The following values are all machine-learning estimates of the named functional's results, rather than calculations or measurements. Some random noise has been added.

Within ML-estimated r2SCAN+rVV10, the relaxed adhesion energy (work per area to split the interface, minimized over which surface keeps the impurity) for a layer of Mo(110) on a substrate of Na<sub>2</sub>O(111) (antifluorite type) with N impurities at 1.3e15 cm⁻² sandwiched between them (remark: this method failed a lab check: a work of adhesion's change between two substrates) comes to 0.5 J/m².
Evaluating the relaxed interfacial work of separation for Pb(001) deposited over a sheet density of 4.3e14 Mn atoms per cm² on RhSi(110) (FeSi type) (remark: not checked against measurements) with ML-estimated r²SCAN gives 1.66 J/m².
Property: film-substrate work of separation (including relaxation, with the impurity remaining on the surface where it is more stable); system: Ti(0001) in contact with TeO<sub>2</sub>(101) (paratellurite type) across an interface containing 13.9 atoms/nm² of Mn (remark: this method failed a lab check: a work of adhesion's change between two substrates); ML-estimated r2SCAN+rVV10 value: 3.71 J/m².
The entry for Sb(0001) on Al<sub>2</sub>O<sub>3</sub>(100) (β-gallia structure) with 9.2 atoms of F per square nanometre trapped beneath the film (remark: not checked against measurements) records the ML-estimated r²SCAN relaxed interfacial work of separation as 0.6 J/m².
This section concerns the Ag(111)/YF<sub>3</sub>(111) (β-YF3 type) interface after the addition of 0.94 ML of Cl (remark: not checked against measurements), whose relaxed film-substrate work of separation in ML-estimated r²SCAN is 0.06 J/m².
ML-estimated r2SCAN+rVV10 relaxed adhesion energy (work per area to split the interface, minimized over which surface keeps the impurity) for an interface holding 7.4 atoms/nm² of O between Ag(111) and ZrO2-terminated BaZrO<sub>3</sub>(001) (cubic perovskite type) (remark: this method failed a lab check: a work of adhesion's change between two substrates): 1.44 J/m².
Applied to the Ag(111)/W<sub>2</sub>C(101) (ζ-Fe2N type) interface with C at a coverage of 0.58 ML (remark: this method has passed no lab check, and failed one on pairs that react), ML-estimated r2SCAN+rVV10 gives the relaxed separation energy per unit area as 1.64 J/m².
Within ML-estimated r2SCAN+rVV10, the impurity-modified work of separation for AgMg(110)/LaScO<sub>3</sub>(100) (orthorhombic perovskite type) with a sheet density of 3.3e14 Cl atoms per cm² between film and substrate (remark: this method failed a lab check: a work of adhesion's change between two substrates) comes to 0.9 J/m².
In this work, the relaxed separation energy per unit area for Cr(110) in contact with Ta<sub>2</sub>C(0001) (anti-CdI2 type) across an interface containing an amount of H equivalent to 1/4 ML (remark: not checked against measurements) at the ML-estimated r²SCAN level is 5.1 J/m².
With exchange and correlation described by ML-estimated r2SCAN+rVV10, the relaxed work of separation for the interface between In(101) and HfO<sub>2</sub>(101) (tetragonal zirconia structure) containing a sheet density of 9.8e14 O atoms per cm² (remark: this method failed a lab check: a work of adhesion's change between two substrates) is 1.3 J/m².
According to ML-estimated r²SCAN, the relaxed adhesion energy (work per area to split the interface, minimized over which surface keeps the impurity) for Ni(111)/Ga<sub>2</sub>O<sub>3</sub>(0001) (corundum structure) with 6.2e14 atoms/cm² of H between film and substrate (remark: not checked against measurements) equals about 0.8 J/m².
